ML-r2SCAN+rVV10 gives NiYEuTe3 (C2/m) a largest spin moment within a sphere of 6.81 μB.

ML-r²SCAN predicts that CrAl6Pt (P4/mmm) has a largest spin moment within a sphere of 2.50 μB.

ML-r²SCAN gives Zn2Cu3Zr (P63/mmc) a largest spin moment within a sphere of 0.24 μB.

ML-r2SCAN+rVV10 predicts that CoVSe4 (P2/m) has a largest spin moment within a sphere of 1.08 μB.

ML-r²SCAN predicts that Sc3CoRh2 (P-3m1) has a largest spin moment within a sphere of 1.34 μB.

ML-r2SCAN+rVV10 gives Cu14Mn7TiZrSe46 (P-1) a largest spin moment within a sphere of 3.65 μB.

ML-r²SCAN predicts that Li3Ti15MnCu3Sn6 (R3m) has a largest spin moment within a sphere of 3.06 μB.

ML-r2SCAN+U gives Fe2LaCoO6 (P21/m) a largest spin moment within a sphere of 3.87 μB.

ML-r²SCAN gives GdNa8O6 (R-3) a largest spin moment within a sphere of 6.79 μB.

ML-r²SCAN predicts that IrBa3MgO6 (R-3c) has a largest spin moment within a sphere of 0.41 μB.

ML-r²SCAN predicts that ZnNiTi2 (P4/mmm) has a largest spin moment within a sphere of 0.70 μB.

ML-r²SCAN gives PbCr2Na2S6 (C2/m) a largest spin moment within a sphere of 2.76 μB.

ML-r²SCAN predicts that PdCoIr2Te6 (Cm) has a largest spin moment within a sphere of 1.24 μB.

ML-r2SCAN+U predicts that FeZnTi2P4O16 (Cc) has a largest spin moment within a sphere of 3.50 μB.

ML-r²SCAN predicts that CoLaCaSi2 (I-4m2) has a largest spin moment within a sphere of 1.29 μB.

ML-r²SCAN predicts that Mo5SiP2 (Immm) has a largest spin moment within a sphere of 0.36 μB.